Output of a DFT surrogate for materials that may not exist (not first-principles results)

Calculations on Ni6MnO8 (space group Fm-3m, cubic) with ML-r2SCAN+U shifted to the HSE06 gap yield a predicted offset of the absorption onset above the band gap of 0.42 eV.
With ML-r2SCAN shifted to the HSE06 gap+SOC, we obtain for Na2InAlSn4 (space group P21, monoclinic) a predicted offset of the absorption onset above the band gap of 0.26 eV.
With ML-r2SCAN+rVV10 shifted to the HSE06 gap, we obtain for GaAlS3 (space group Cmc21, orthorhombic) a predicted offset of the absorption onset above the band gap of 0.30 eV.
Calculations on Ba7Si(BO3)6 (space group R-3, rhombohedral) with ML-r2SCAN shifted to the HSE06 gap yield a predicted offset of the absorption onset above the band gap of 0.53 eV.
With ML-r2SCAN+U shifted to the HSE06 gap, we obtain for Rh4CoAl7O18 (space group P2) a predicted offset of the absorption onset above the band gap of 0.09 eV.
With ML-r2SCAN+rVV10 shifted to the HSE06 gap, we obtain for NaAgCd2Cl6 (space group C2/c, monoclinic) a predicted offset of the absorption onset above the band gap of 0.53 eV.
With ML-r2SCAN+rVV10 shifted to the HSE06 gap, we obtain for K2BeSe2 (space group Ibam) a predicted offset of the absorption onset above the band gap of 0.21 eV.
Calculations on Cs4InGa3Fe4O12 (space group P-1) with ML-r2SCAN+U shifted to the HSE06 gap yield a predicted offset of the absorption onset above the band gap of 0.70 eV.
Calculations on KBi(SeO4)2 (space group R-3, rhombohedral) with ML-r2SCAN shifted to the HSE06 gap+SOC yield a predicted offset of the absorption onset above the band gap of 0.22 eV.
With ML-r2SCAN+U shifted to the HSE06 gap, we obtain for SrLaCoTeO6 (space group Cm) a predicted offset of the absorption onset above the band gap of 0.54 eV.
Calculations on KReO2F4 (space group P-421m, tetragonal) with ML-r2SCAN+rVV10 shifted to the HSE06 gap yield a predicted offset of the absorption onset above the band gap of 0.02 eV.
With ML-r2SCAN shifted to the HSE06 gap, we obtain for (NH4)2LiGaF6 (space group Fm-3m, cubic) a predicted offset of the absorption onset above the band gap of 0.31 eV.
Calculations on Dy5Mo2O12 (space group C2, monoclinic) with ML-r2SCAN+U shifted to the HSE06 gap (remark: 4f levels left out) yield a predicted offset of the absorption onset above the band gap of 0.26 eV.
With ML-r2SCAN+rVV10 shifted to the HSE06 gap, we obtain for As4H14Ga2N2Se5 (space group C2/c, monoclinic) a predicted offset of the absorption onset above the band gap of 0.14 eV.
Calculations on Tl3Ce3HfSe8 (space group R-3m) with ML-r2SCAN+rVV10 shifted to the HSE06 gap yield a predicted offset of the absorption onset above the band gap of 0.16 eV.
Calculations on Cs2Fr3IO6 (space group C2/m, monoclinic) with ML-r2SCAN shifted to the HSE06 gap yield a predicted offset of the absorption onset above the band gap of 0.81 eV.
With ML-r2SCAN shifted to the HSE06 gap, we obtain for Cs2TiHgO4 (space group P2/m, monoclinic) a predicted offset of the absorption onset above the band gap of 0.46 eV.
With ML-r2SCAN shifted to the HSE06 gap, we obtain for Ag2ZrSe2Te (space group C2/m, monoclinic) a predicted offset of the absorption onset above the band gap of 0.24 eV.
With ML-r2SCAN+U shifted to the HSE06 gap, we obtain for Mg3NiO4 (space group Cm, monoclinic) a predicted offset of the absorption onset above the band gap of 0.11 eV.
Calculations on S7H5Cl2N3 (space group P-1) with ML-r2SCAN+rVV10 shifted to the HSE06 gap yield a predicted offset of the absorption onset above the band gap of 0.09 eV.
Calculations on KLiSnSe2 (space group C2/m, monoclinic) with ML-r2SCAN+rVV10 shifted to the HSE06 gap yield a predicted offset of the absorption onset above the band gap of 0.21 eV.
Calculations on Cs3La3CeTe8 (space group R-3m) with ML-r2SCAN+rVV10 shifted to the HSE06 gap yield a predicted offset of the absorption onset above the band gap of 0.27 eV.
With ML-r2SCAN+rVV10 shifted to the HSE06 gap, we obtain for Pt2GaSe5F (space group Pmm2, orthorhombic) a predicted offset of the absorption onset above the band gap of 0.55 eV.
With ML-r2SCAN+U shifted to the HSE06 gap, we obtain for MgBO3 (space group R-3, rhombohedral) a predicted offset of the absorption onset above the band gap of 0.06 eV.